Q: What does ML-r²SCAN give for the FeCr(131) surface in Cmmm?
A: The work function Φ is 4.3 eV.

Task: estimate the ML-r²SCAN result for the (110) surface of Ni2CrN in Fm-3m.
Answer: work function Φ 4.4 eV